Within ML-r2SCAN+rVV10, Fm-3m Cu(100) on Cm ScAl3N4(010) [wurtzite (11-20)] (remark: this method failed a lab check) is found to have a work of separation of 1.7 J/m².
ZrO$_{2}$ with a crystalline HfTiN$_{2}$ overlayer was studied in ML-r2SCAN meta-GGA (remark: a learned potential made the glass), where its unrelaxed work of separation equals 2.6 J/m².